Note: every value here is a machine-learned estimate of the named method's result; none was calculated or measured. Some random noise has been added.

We consider a single Zr interstitial and the Cu_i defect in adjacent positions in the WSe2 (P63/mmc) lattice, for which the estimated HSE06 pair binding energy (energy of the isolated neutral defects minus that of the neutral pair) is 0.39 eV.
The interstitial trapping energy (energy before capture minus energy after, neutral charge states throughout) that estimated HSE06 assigns to the defect in germanium made by adding an interstitial Zn atom to a cluster of two Zn substituted next to a vacancy is 3.2 eV.
Entry for the 1NN complex of C at a site normally held by O with the Sb_O substitutional defect in La2O3: estimated HSE06 binding energy (energy released when two neutral defects form a neutral pair) = about 1.6 eV.
The estimated r2SCAN+rVV10 value of the work of separation (relaxed separated slabs minus the joined interface, per unit area, with the impurity on its preferred side) for Co(0001) deposited over an amount of F equivalent to 1/2 ML on MgGa2O4(001) (spinel structure) (remark: this method failed a lab check: a work of adhesion's change between two substrates) is 0.62 J/m2.
For the binding energy (drop in energy from two distant neutral defects to one neutral pair) for one Zr atom in an interstitial position directly beside Be at a site normally held by Zn in wurtzite ZnO, the estimated HSE06 value is 0.4 eV.
The estimated r2SCAN value of the relaxed film-substrate work of separation for the interface between Pd(111) and ZrO2(101) (tetragonal zirconia structure) containing 6.6 atoms of F per square nanometre (remark: not checked against measurements) is about 1.0 J/m².
When Sc at an interstitial site adjacent to Br at a site normally held by N in cubic BN is treated with estimated HSE06, the defect-pair binding energy (all species neutral, positive for attraction) is 0.2 eV.
